Neural-network predictions for materials that may not exist (not first-principles results).

AcAg2GeSe4 (C2); ML-r2SCANh; V/N: 26.2 Å3/atom
AlₓGa₁₋ₓSb (x = 0.6875)/AlAs₁₋ₓSbₓ (x = 0.8125) heterojunction, coherently strained to (001)-oriented InAs; ML-HSE06 with spin–orbit coupling; estimated band gap of Al₀.₆₈₇₅Ga₀.₃₁₂₅Sb: 1.29 eV
Co₃Al₂CO₂ (#164); ML-r2SCAN; magnetic moment per atom: 0.001 μ_B/atom
LaTlTa₂O₇ (#71); ML-HSE06; birefringence Δn: 0.060
ScFeO₃ (#62), evaluated at temperature T = 300 K; ML-r2SCAN+U; percentage contribution of four-phonon processes to the scattering of heat-carrying phonons: 15.0
AgCoPtO₄ (#91); ML-r2SCAN; tensile modulus: 129 GPa
MgRhIn2 (Cmcm); ML-r2SCAN; shear sound velocity: 1.90 km s⁻¹
film of Cu(001) on polar orthorhombic hafnia-structured ZrO₂(110); ML-r2SCAN+rVV10; interface spacing: 2.00 Å
BaS₂Mg₄ (#136); ML-r2SCAN; C12: 31 GPa
Te₈Ba₁₇F₁₅ (#2); ML-HSE06; V/N: 29.8 Å3/atom
AgAlO₂ (#176); ML-r2SCAN+rVV10; V/N: 11.9 Å3/atom
La₈Sn₂N₈F₃ (#25); ML-r2SCAN (remark: probably metallic, and in good metals electrons carry most of the heat); theoretical minimum κL: 0.817 W/m-K